| compound | symmetry | functional | rigidity modulus [GPa] |
|---|---|---|---|
| Sc2NiGa | Fm-3m | ML-DFT-r2SCAN | 44.9 |
| orthorhombic MnTa2O4 | Imma, No. 74 | ML-r2SCAN+U | 69 |
| tetragonal Ru4In5Ta2Ca4 | P4/mmm, No. 123 | ML-DFT-r2SCAN | 38.6 |
| hexagonal MoTaO2 | P-6m2, No. 187 | ML-DFT-r2SCAN | 108 |
| monoclinic W8Pt3Co12Fe9 | C2/m, No. 12 | ML-DFT-r2SCAN | 106 |
| tetragonal Hf2RbN3 | I4/mmm, No. 139 | ML-DFT-r2SCAN | 72 |
| Cu5Se3 | P63/m | ML-DFT-r2SCAN | 14.9 |
| hexagonal Co3Sc6Y9P16 | P63mc, No. 186 | ML-DFT-r2SCAN | 65 |
| orthorhombic Ni14CoCr3B9 | Pnma, No. 62 | ML-DFT-PBEsol | 119 |
| trigonal Rh2NbMn2 | P-3m1, No. 164 | ML-DFT-r2SCAN | 61 |
| Fe15Ag12Ge2 | I4/mcm | ML-DFT-PBEsol | 42.4 |
| orthorhombic Zn2Tb | Imma, No. 74 | ML-DFT-r2SCAN | 41.1 |